Approximate values from a learned model for materials that may not exist (not simulated directly).

[ML-r2SCAN with HSE06's shift] glassy Si0.63Zr0.37O0.82N0.79 (remark: a learned potential made the glass; this method failed a lab check): predicted Tauc gap = 3.7 eV
[ML-r2SCAN+rVV10] K3ThAu2Sb2 (Pm): formation enthalpy = -0.7 eV atom⁻¹
[ML-DFT (r2SCAN)] rhombohedral aluminum sulfide Al7S2 (R-3m, rhombohedral): predicted band gap = 0.0 eV
[ML-DFT-PBEsol] Rh3Zn4 (Pnma): electrical resistivity at 300 K = 16 uOhm cm